Co4S8Sn in F-43m, #216
functional: ML-r²SCAN shifted to the HSE06 gap
real refractive index (589 nm): 4.24

Ga3O12Pd4Y in P1, #1
functional: ML-r²SCAN+U and HSE06
sub-bandgap reflectance: 0.204

Ba12As5N2 in Pm
functional: ML-r²SCAN+rVV10
calculated density: 4.90 g/cc

Pd2Se3Y in P-3m1, #164
functional: ML-DFT (r2SCAN)
vF,rms: 3.35 ×10⁵ m/s

La3Ga in Pnma
functional: ML-DFT (r2SCAN)
lattice vibrational free energy at 50 K: 12.7 meV atom⁻¹

F5RaSc in P2_12_12_1, #19
functional: ML-DFT (r2SCAN)
average longitudinal optical (LO) phonon energy: 41.7 meV

F-43m GaSb(110) on Pnma CaTiO3(001), fit 2
functional: ML-r²SCAN+rVV10
shortest interatomic distance across the interface: 1.91 angstrom

AlGe3Y4 in Pmm2, #25
functional: ML-DFT (r2SCAN)
resistivity–mean free path product along the worst axis: 68 ×10⁻¹⁶ Ω m²

GaInO8P2 in P-3m1, #164
functional: ML-r²SCAN with spin–orbit coupling
energy separation of the spin-split valence bands: 0.00 meV

AuIr2Y3 in P2_1/m, #11
functional: ML-DFT (r2SCAN)
universal anisotropic index: 0.73

O2TeTm2 in P2_1, #4
functional: ML-DFT (r2SCAN)
elastic constant C66: 52.3 GPa

Ti(0001) contact to Pb2ZrTiO6(100) [perovskite (110)]
functional: ML-r²SCAN+rVV10 with HSE06 band edges
remark: this method failed a lab check
hole barrier height: 2.96 eV

Hf5InSb2 in I4/mcm, #140
functional: ML-DFT (r2SCAN)
Im ε_inter at ħω = 0.5 eV: 60

Sr3SnV2N9 in Fmm2
functional: ML-r²SCAN+U and HSE06
highest piezoelectric harvester figure of merit: 6.18 GPa

Ba2SrSc3Tl3Te6O3 in Cmcm, at 300 K
functional: ML-r²SCAN+rVV10
thermal-conductivity-weighted median phonon group velocity: 1.48 km s⁻¹

FeO9P3 in P-1, #2
functional: ML-r²SCAN+U and HSE06
ε0 − ε∞: 3.59